Machine-learning estimates for possibly hypothetical materials (not calculations)

Mn₁₀VAg₃S₁₆ (space group I4cm, tetragonal) / ML-r²SCAN+U / B0 62 GPa
LiYC₂ (space group P4/nmm, tetragonal) / ML-r²SCAN / B0 83 GPa
Y₄Ti₃RuO₁₄ (space group Cmmm, orthorhombic) / ML-r²SCAN+rVV10 / B0 205 GPa
GeS₂ (space group R-3, rhombohedral) / ML-r²SCAN+rVV10 / B0 16.8 GPa
Zr5AsP3 (space group Cm) / ML-r²SCAN / B0 137 GPa
VWRe₂ (space group P4/mmm, tetragonal) / ML-r²SCAN / B0 331 GPa
AgCuS₆ (space group C2/m, monoclinic) / ML-r²SCAN+rVV10 / B0 29.5 GPa
VNb₂C₄ (space group C2/m, monoclinic) / ML-r²SCAN+rVV10 / B0 289 GPa